Surrogate-model predictions

compound; theory; remark; interfacial work of separation [J/m^2]
Pm-3m CoAl(110) on Ccce AuSn4(001); ML-r²SCAN+rVV10; -; 2.04
InSbS3 (001) (Pnma)/Ag2ZnSnS4 (110) (I-42m) interface; ML-r²SCAN+rVV10; -; 0.27
PbTiO3 (100) (P4mm)/CaCd2P2 (10-11) (P-3m1) interface; ML-r²SCAN+rVV10; -; 1.2
Im-3m Fe(110) on Fddd TiSi2(001); ML-r²SCAN+rVV10; -; 4.91
Au (111) (Fm-3m)/Na4OI2 (001) (I4/mmm) interface; ML-r²SCAN+rVV10; this method failed a lab check: work of separation; 0.45
Cd (0001)/rutile-type SiO2 (110); ML-r²SCAN+rVV10; this method failed a lab check: a work of adhesion's change between two substrates; 0.55
Pd (111)/LaInO3 (010); ML-r²SCAN+rVV10; this method failed a lab check: a work of adhesion's change between two substrates; 1.96
R-3m TlErS2(0001) on C2/c ZrMo2O8(20-1); ML-r²SCAN+rVV10; -; 0.34
BaPd (010) (Cmcm)/Ta5B6 (010) (Cmmm) interface; ML-r²SCAN+rVV10; -; 1.95
Sb (0001)/CaSnO3 (001); ML-r²SCAN+rVV10; this method failed a lab check: a work of adhesion's change between two substrates; 0.44
Pmn21 Cu2ZnSiS4(010) on P-3m1 SrMg2N2(0001); ML-r²SCAN+rVV10; -; 1.03
SnS2 (0001) (P-3m1)/SiO2 (101) (P4_12_12) interface; ML-r²SCAN+rVV10; -; 0.9
Cmcm ZrGe2(001) on F-43m BN(110); ML-r²SCAN+rVV10; this method failed a lab check: work of separation; 1.14
Pm-3m ZrRu(100) on Fd-3m LaRh2(111); ML-r²SCAN+rVV10; -; 3.16
Zr2Ni (110) (I4/mcm)/Ru2B3 (10-11) (P6_3/mmc) interface; ML-r²SCAN+rVV10; -; 4.71
TaRuSb (100) (F-43m)/Sr2ZnN2 (001) (I4/mmm) interface; ML-r²SCAN+rVV10; -; 1.33